| Crystal | Symmetry | Case | Method | Remark | Result |
|---|---|---|---|---|---|
| CaBi$_2$Se$_4$ | R-3m | T/K = 300 | ML-r2SCAN+rVV10 | - | monoisotopic lattice thermal conductivity 2.51 W/m-K |
| Pm-3m CsAu(110) grown on F-43m GaAs(110) | - | - | ML-r2SCAN+rVV10 | this method failed a lab check | interface separation energy 0.61 J/m² |
| amorphous Sb86Ta14 oxynitride with 26% N | - | - | ML-r²SCAN | a learned potential made the glass | formation energy per atom -1.47 eV/atom |
| IrVO$_4$ | I4$_1$/amd | - | ML-r²SCAN | - | high-frequency dielectric constant 10.4 |
| amorphous Si57B26Nb17 | - | - | ML-r²SCAN | a learned potential made the glass | mass density 4.77 g/cc |
| interface of Al$_{0.25}$Ga$_{0.75}$As$_{0.1875}$P$_{0.8125}$ with Al$_x$Ga$_{1-x}$As (x = 0.9375) on a (001) GaAs substrate | - | - | ML-HSE06 + SOC | this method failed a lab check | CBO (Al$_{0.9375}$Ga$_{0.0625}$As relative to Al$_{0.25}$Ga$_{0.75}$As$_{0.1875}$P$_{0.8125}$) 0.07 eV |
| Mg3BeZn5 | R32 | - | ML-r²SCAN | - | ρ(300 K) 12.4 μΩ-cm |
| solid solution of vanadium in nickel at a temperature of 550 K | - | - | ML-r²SCAN | - | GB segregation free energy -0.19 eV |